Calculated results with some random noise added

| compound | space group | case | method | (1+/0) charge transition level above the VBM [eV] |
|---|---|---|---|---|
| monoclinic HfO2 | P21/c | Ba on Hf's site next to interstitial Cu | approximate hybrid DFT (HSE06) | 1.37 |